Estimates from a network trained on simulations for possibly hypothetical materials.

| crystal | method | remark | result |
|---|---|---|---|
| Si1−xGex (x = 0.28125)–Si1−xGex (x = 0.5) heterointerface, strained to In0.75Al0.25As (001) | ML-HSE06+SOC | this method failed a lab check | conduction-band edge of Si0.5Ge0.5 above that of Si0.71875Ge0.28125 0.2 eV |
| InAs1−xPx (x = 0.75)–InxAl1−xAs (x = 0.75) heterointerface, strained to InP (110) | ML-HSE06+SOC | this method failed a lab check | conduction-band edge of In0.75Al0.25As above that of InAs0.25P0.75 0.0 eV |
| InxGa1−xAs (x = 0.125)–In0.1875Al0.8125As0.125P0.875 heterointerface, strained to GaAs (001) | ML-HSE06+SOC | this method failed a lab check | conduction-band edge of In0.1875Al0.8125As0.125P0.875 above that of In0.125Ga0.875As 0.1 eV |
| InxGa1−xAs (x = 0.25)–HgxMg1−xS (x = 0.0625) heterointerface, strained to Ge (110) | ML-HSE06+SOC | this method failed a lab check | conduction-band edge of Hg0.0625Mg0.9375S above that of In0.25Ga0.75As 0.4 eV |
| In0.1875Ga0.8125As0.6875Sb0.3125–HgxCd1−xS (x = 0.4375) heterointerface, strained to InP (001) | ML-HSE06+SOC | this method failed a lab check | conduction-band edge of Hg0.4375Cd0.5625S above that of In0.1875Ga0.8125As0.6875Sb0.3125 -0.6 eV |
| In0.375Al0.1875Ga0.4375As/InAs0.125P0.875 on In0.875Al0.125As(001) | ML-HSE06+SOC | this method failed a lab check | conduction-band edge of InAs0.125P0.875 above that of In0.375Al0.1875Ga0.4375As 0.1 eV |
| InxAl1−xAs (x = 0.1875)–Ge heterointerface, strained to Si0.25Ge0.75 (110) | ML-HSE06+SOC | this method failed a lab check | conduction-band edge of Ge above that of In0.1875Al0.8125As 0.1 eV |
| In0.1875Al0.8125As0.8125P0.1875–Zn0.75Cd0.25S0.8125Te0.1875 heterointerface, strained to GaAs (001) | ML-HSE06+SOC | this method failed a lab check | conduction-band edge of Zn0.75Cd0.25S0.8125Te0.1875 above that of In0.1875Al0.8125As0.8125P0.1875 -0.3 eV |